# Approximate values from a learned model for known or invented materials (not simulated directly)

ML-r²SCAN and r²SCAN+rVV10 run on Ag6VNbTe6O2 [C222, orthorhombic] finished: static dielectric constant = 10
ML-RPBE run on Nb2ScMgN4 [P-3m1, trigonal], (10-10) surface plane finished: adsorption energy of N by RPBE = -0.7 eV
ML-DFT (r2SCAN) run on Hf3Ti on amorphous SiO2 (remark: a learned potential made the glass) finished: unrelaxed work of separation = 3.4 J/m²
ML-DFT (r2SCAN) run on Ca3RhAl3Sn2 [P-62m] finished: bulk modulus = 63 GPa
ML-r²SCAN+rVV10 run on Li2GeI4 [R-3m], (11-26) surface, from the bulk band edges finished: ionization potential = 5.8 eV
ML-r²SCAN+rVV10 with HSE06 band edges run on CuZn(110)/KMgF3(110) finished: electron barrier = 3.5 eV
ML-DFT (r2SCAN) run on bismuth orthotantalate [Pnc2, orthorhombic] finished: electronic permittivity = 5.4
ML-r²SCAN+rVV10 with HSE06 band edges run on Na(110)/ScPO4(100) finished: electron barrier = 1.1 eV
ML-G0W0 with spin-orbit coupling run on HgNb2Sb2O9 [I4/mmm] finished: predicted band gap = 2.5 eV
ML-hybrid DFT (HSE06) run on B2Si2O7 [C2/c, monoclinic], Si(i) (remark: further charges may be stable) finished: transition level above valence band (0/-1) = 5.7 eV
ML-r²SCAN+rVV10 run on Bi5Ta2O12 [C2/m], (110) surface finished: surface energy = 0.5 J/m2
ML-r²SCAN+U run on BaSrCu12O8 [P3121] finished: bulk modulus = 68 GPa